Machine-learning estimates, not calculations

monoclinic HfO2 (P21/c), B_Hf substitutional defect immediately neighbouring In occupying one Hf site by ML-estimated HSE06 (remark: shallow levels aren't counted) → transition level above valence band (-2/-3) 5.44 eV